Surrogate-model predictions

ML-estimated r2SCAN+rVV10 run on cubic Co₂MnGa(100) grown on cubic Ge(100) (remark: this method failed a lab check: work of separation) finished: interface separation energy = 3.63 J m-2
ML-estimated r2SCAN+rVV10 run on I-42m V3S(110) on I41md NbAs(001) finished: interface separation energy = 3.81 J m-2
ML-estimated r2SCAN+rVV10 run on cubic TiC(100) grown on orthorhombic Pd₃S(111) finished: interface separation energy = 2.4 J m-2
ML-estimated r2SCAN+rVV10 run on hexagonal Tb(0001) grown on hexagonal LaGa₂(0001) finished: interface separation energy = 2.77 J m-2
ML-estimated r2SCAN+rVV10 run on Pm-3m TlBr(100) on P4/nmm PrOI(001) finished: interface separation energy = 0.2 J m-2
ML-estimated r2SCAN+rVV10 run on Pm-3m LaPb3(100) on P63/mmc Ru(10-11) finished: interface separation energy = 3.03 J m-2
ML-estimated r2SCAN+rVV10 run on Pm-3m Ti3AlN(111) on Fd-3m YNi2(100) finished: interface separation energy = 3.69 J m-2
ML-estimated r2SCAN+rVV10 run on tetragonal MnPd(001) grown on tetragonal Nb₅Te₄(110) finished: interface separation energy = 1.7 J m-2
ML-estimated r2SCAN+rVV10 run on cubic VIr₃(100) grown on trigonal HfS₂(0001) (remark: this method failed a lab check: work of separation) finished: interface separation energy = 1.59 J m-2
ML-estimated r2SCAN+rVV10 run on cubic Pb(110) grown on cubic Ti₃InN(110) finished: interface separation energy = 2.48 J m-2
ML-estimated r2SCAN+rVV10 run on TiSi₂(111) (Fddd) grown on orthorhombic InS(100) (remark: this method failed a lab check: work of separation) finished: interface separation energy = 0.6 J m-2
ML-estimated r2SCAN+rVV10 run on Na(110) coating on Sr-terminated SrHfO₃(101) (remark: this method failed a lab check: a work of adhesion's change between two substrates) finished: work of interfacial separation per unit area = 0.54 J m-2
ML-estimated r2SCAN+rVV10 run on monoclinic Li₃TaO₄(001) grown on cubic RbGeI₃(100) finished: interface separation energy = 0.41 J m-2
ML-estimated r2SCAN+rVV10 run on tetragonal FePd(101) grown on orthorhombic Fe₃Al₂Si₄(001) finished: interface separation energy = 3.62 J m-2
ML-estimated r2SCAN+rVV10 run on Pbcn W2C(010) on Immm Na2PtO2(011) (remark: this method failed a lab check: work of separation) finished: interface separation energy = 1.45 J m-2
ML-estimated r2SCAN+rVV10 run on Zn(0001) on SiC(10−10) (4H structure) (remark: this method failed its lab check) finished: work of interfacial separation per unit area = 2.01 J m-2
ML-estimated r2SCAN+rVV10 run on tetragonal Pt₂Si(112) grown on trigonal TiTe₂(0001) finished: interface separation energy = 0.92 J m-2
ML-estimated r2SCAN+rVV10 run on cubic TmIn₃(110) grown on hexagonal TaSi₂(101̄1) finished: interface separation energy = 2.41 J m-2
ML-estimated r2SCAN+rVV10 run on cubic Au(111) grown on orthorhombic LaYO₃(110) (remark: this method failed a lab check: work of separation) finished: interface separation energy = 0.89 J m-2
ML-estimated r2SCAN+rVV10 run on Pm-3n V3Ge(111) on Pm-3m TbZn(111) finished: interface separation energy = 3.32 J m-2
ML-estimated r2SCAN+rVV10 run on trigonal Ti₂O(101̄0) grown on cubic YSe(100) finished: interface separation energy = 2.11 J m-2
ML-estimated r2SCAN+rVV10 run on W(110) (Im3̄m) grown on tetragonal K₂PdCl₄(001) (remark: this method failed a lab check: work of separation) finished: interface separation energy = 0.2 J m-2
ML-estimated r2SCAN+rVV10 run on Ti(0001) on NiSi(210) (MnP structure) (remark: this method has passed no lab check, and failed one on pairs that react) finished: work of interfacial separation per unit area = 4.38 J m-2
ML-estimated r2SCAN+rVV10 run on orthorhombic Y₄C₅(010) grown on monoclinic Sr₂Ru₃O₁₀(100) finished: interface separation energy = 3.87 J m-2
ML-estimated r2SCAN+rVV10 run on P63/mmc Hf(0001) on R-3 CaSnO3(0001) (remark: this method failed a lab check: work of separation) finished: interface separation energy = 2.26 J m-2
ML-estimated r2SCAN+rVV10 run on cubic Rb₂O(111) grown on cubic PbF₂(110) finished: interface separation energy = 0.6 J m-2
ML-estimated r2SCAN+rVV10 run on tetragonal MnIr(110) grown on orthorhombic Ni₂Si(101) finished: interface separation energy = 4.32 J m-2
ML-estimated r2SCAN+rVV10 run on TiN(001) coating on La₂SiO₅(1̄01) (remark: this method failed a lab check: a work of adhesion's change between two substrates) finished: work of interfacial separation per unit area = 1.05 J m-2
ML-estimated r2SCAN+rVV10 run on tetragonal Rb₂HgO₂(001) grown on orthorhombic Sr₂Sn(001) finished: interface separation energy = 0.53 J m-2
ML-estimated r2SCAN+rVV10 run on Fm-3m Co(100) on I4/mcm Mo5Si3(110) finished: interface separation energy = 4.71 J m-2
ML-estimated r2SCAN+rVV10 run on hexagonal SrAg₅(0001) grown on rhombohedral MgTiO₃(0001) (remark: this method failed a lab check: work of separation) finished: interface separation energy = 1.2 J m-2
ML-estimated r2SCAN+rVV10 run on rhombohedral Ni₃C(112̄3) grown on monoclinic Hf₂Te(001) finished: interface separation energy = 2.38 J m-2